Surrogate-model predictions

surrogate r²SCAN+rVV10 gives Sc(0001) on Pd2Si(10−11) (Fe2P structure) (remark: this method has passed no lab check, and failed one on pairs that react) a work of separation of 3.68 J/m². surrogate r²SCAN+rVV10 gives the TaB₂(101̄2) [P6/mmm]/NbP(103) [I4₁md] interface a work of separation of 2.93 J/m².